Crystal & Symmetry & Functional & Bulk elastic modulus [GPa] \\
\hline
CuMg5O6 & C2/m & ML-r2SCAN+U & 167 \\
Pd16B3 & C2/c, No. 15 & ML-r2SCAN & 179 \\
TiV2MoO10 & P4/n, No. 85 & ML-r2SCAN+U & 34.4 \\
BaLaAg10 & Pmmm, No. 47 & ML-r2SCAN & 70 \\
HfFeTcRu9 & P63mc & ML-r2SCAN & 282 \\
CaMgSi2Ag4O8 & Pna21, No. 33 & ML-r2SCAN & 96 \\
DyFS & P63/mmc & ML-r2SCAN & 106 \\
La2Au4AgGe3 & P-4m2, No. 115 & ML-r2SCAN & 101 \\
Ti2Co2In & Cmmm, No. 65 & ML-r2SCAN & 131 \\
Nb5Re2Ru & I4/mmm, No. 139 & ML-r2SCAN & 247 \\
HfSN2 & R3m & ML-r2SCAN+rVV10 & 141 \\
Hf15Zr25Ga12Fe10Sn18 & P4mm, No. 99 & ML-r2SCAN & 118 \\
BiHf2Ir3 & P4/mmm, No. 123 & ML-r2SCAN & 109 \\
Ca2CuIn3 & Cm, No. 8 & ML-r2SCAN & 49.2 \\
Zn2IrPt4Rh3 & C2/c & ML-r2SCAN & 248 \\
Ta7GaSi2 & I4/mmm, No. 139 & ML-r2SCAN & 201 \\